Surrogate-model predictions

Calculations on CoSi2(110) with a Mg(0001) overlayer with ML-estimated r²SCAN+rVV10 (remark: this method has passed no lab check, and failed one on pairs that react) yield a work of separation of 2.2 J/m².